Crystal & Theory & Remark & Unrelaxed work of separation [J/m^2] \\
\hline
BiSi/Al$_2$O$_3$ & ML-DFT (r2SCAN) & a learned potential made the glass & 0.38 \\
PtTa/Al$_2$O$_3$, with 2 interfacial O atoms per nm² & ML-DFT (r2SCAN) & a learned potential made the glass & 2.63 \\
HfPb/Al$_2$O$_3$, with 2 interfacial O atoms per nm² & ML-DFT (r2SCAN) & a learned potential made the glass & 1.78 \\
HfMg/SiO$_2$ & ML-DFT (r2SCAN) & a learned potential made the glass & 1.52 \\
Al$_3$W/HfSiO$_4$ & ML-DFT (r2SCAN) & a learned potential made the glass & 1.08 \\
Mg$_3$Ca/SiO$_2$ & ML-DFT (r2SCAN) & a learned potential made the glass & 1.92 \\
crystalline CdNb on amorphous HfO2 with 4.5 O/nm² between them & ML-DFT (r2SCAN) & a learned potential made the glass & 2.92 \\
AgZn/ZrO$_2$ & ML-DFT (r2SCAN) & a learned potential made the glass & 0.75 \\
InPt/Al$_2$O$_3$, with 7 interfacial O atoms per nm² & ML-DFT (r2SCAN) & a learned potential made the glass & 2.58 \\
crystalline NiMo on amorphous ZrO2 with 4.5 O/nm² between them & ML-DFT (r2SCAN) & a learned potential made the glass & 2.98 \\
crystalline Mo$_3$WC$_4$/HfSiO$_4$ & ML-DFT (r2SCAN) & a learned potential made the glass & 0.74 \\
Os$_3$Rh/ZrO$_2$ & ML-DFT (r2SCAN) & a learned potential made the glass & 2.10 \\